Estimates from a network trained on simulations for possibly hypothetical materials.

crystal, space group, method, excess of the least direct gap over the band gap by DD-r2SCANH [eV]
FSSc, Pmmn, ML-DD-r²SCANH, 0.03